Estimated by a model fitted to DFT

{"formula": "BN", "sg": "F-43m", "case": "Mo on B's site next to Ti on B's site", "xc": "surrogate HSE", "remark": "shallow levels aren't counted", "charge-state transition level (3+/2+) under the CBM [eV]": 4.59}
{"formula": "AlN", "case": "rhenium dopant on an aluminum site paired with a nitrogen monovacancy", "xc": "ML-HSE", "remark": "shallow levels aren't counted", "charge-state transition level (1-/2-) under the CBM [eV]": 0.7}